Estimates, from a fitted model

Each compound, then its ML-estimated mean atomic volume [Å³ per atom]
C2/c SbH₆O₃N: 9.88
SrGeOSe₂: 24.4
TePF₇: 15.88
AuBrO: 20.8
Pm-3m GaNd₃Br₃: 30.3
FeLu₆Te₂: 24.9
NbEu₃P₃O: 22.7
Na4ZnMo3O12: 14.57